Output of a DFT surrogate for possibly hypothetical materials (not first-principles results)

[ML-DFT-PBEsol] NdCoC [P42/mmc], (1 0 1) slab: γ_surf = 1.65 J m⁻²
[ML-DFT-r2SCAN] crystalline Hf3AlC4 on top of amorphous HfO2, with 2 O/nm² at the interface (remark: a learned potential made the glass; this method failed a lab check): effective work function of the metal on the dielectric = 3.47 eV